Task: estimate the ML-r2SCAN with HSE06 band edges result for Ta incorporated on the Hf sublattice (Ta<sub>Hf</sub>) in Lu<sub>4</sub>Hf<sub>3</sub>O<sub>12</sub> (lutetium hafnium oxide) (P-1) (optimal growth conditions for forming the defect) (remark: further charges may be stable).
Answer: defect formation energy at mid-gap -0.4 eV

Task: estimate the ML model of the study of a defect (r2SCAN, against HSE06's band edges) result for interstitial H (H<sub>i</sub>) in columbite CaNb<sub>2</sub>O<sub>6</sub> (remark: further charges may be stable).
Answer: formation energy of the defect with the Fermi level at mid-gap, under growth conditions that favour it 0.1 eV